MgIn2S4 (space group R-3m) by ML-r2SCAN+rVV10 → bulk modulus B_0 38.8 GPa
lutetium zinc oxide Lu2ZnO4 (space group Imm2, #44) by ML-r2SCAN → bulk modulus B_0 149 GPa